ML-r2SCAN gives Y$_2$MgPtO$_6$ in R$\bar{3}$, no. 148 a hole effective mass m$_h$* of 1.9 m0. ML-r2SCAN+rVV10 gives MnZn2HgSe4 in Pnma a hole effective mass m$_h$* of 1.1 m0. ML-r2SCAN+rVV10 predicts that Rb3HBrCl in P21/m has a hole effective mass m$_h$* of 13 m0. ML-r2SCAN+U+rVV10 gives K2Ba3Pu3NpO13 in P-1 a hole effective mass m$_h$* of 7 m0. ML-r2SCAN+rVV10 gives Cs$_2$ZnCl$_4$ in R$\bar{3}$, no. 148 a hole effective mass m$_h$* of 5 m0. ML-r2SCAN+rVV10 gives Tl$_5$ICl$_4$ in C2/m, no. 12 a hole effective mass m$_h$* of 0.5 m0. ML-r2SCAN+rVV10 predicts that Ge$_2$OS$_2$ in Cc, no. 9 has a hole effective mass m$_h$* of 1.3 m0. ML-r2SCAN+U predicts that Co$_4$Nb$_2$O$_9$ in P$\bar{3}$c1, no. 165 has a hole effective mass m$_h$* of 10 m0.